Estimates, from a fitted model

Columns: ML-estimated formation enthalpy [eV/at.]; ML-estimated maximum zone-centre phonon frequency [cm⁻¹]; ML-estimated Debye temperature [kelvins]; ML-estimated thermal conductivity κ [W/(m K)]; ML-estimated Young's modulus [gigapascals]
Rh0.1675Al0.5025Se2: -0.60 411 192 1.37 32
Li2In: -0.26 367 282 40.4 47
YbOs2: -0.23 250 228 10.3 180
CsHf7: -0.02 167 179 11.1 80
GeI2O6: -0.83 808 261 2.99 60
Ba2CaDy2O6: -3.46 623 351 1.49 140
GaH12O6F3: -1.40 3316 384 1.62 33
BaAs: -1.21 205 198 1.42 48
LiIO2F2: -1.52 781 256 0.86 39
Cr5LaO13: -2.21 942 375 2.49 79
Li2TeS4: -0.66 428 247 1.30 32
TbMnSe2I3O14: -1.23 855 263 1.22 57
YbAs3O9: -1.96 1014 372 4.86 100
BaCr3Co3MoO16: -1.85 956 359 2.18 77
Na0.08Cr3P1.92O8: -2.38 1075 506 3.90 130
Sr6Sn(MnF6)2 (P-6): -3.52 463 324 1.21 75
ZrNi2Si: -0.78 333 403 10.0 200
NbAl0.14Cu1.86: -0.07 295 360 27.3 180
Ba4GdAl3O10: -3.39 820 378 1.51 120
Ce3MnRe2H9O17: -2.00 2325 306 1.53 64
Li6PbO5: -1.86 611 516 3.67 130
Li2FeTiO4: -2.52 685 595 2.80 170
EuAl4Cu: -0.37 326 371 29.0 120
Rb4HgCl6 (R-3c): -1.86 235 133 0.497 17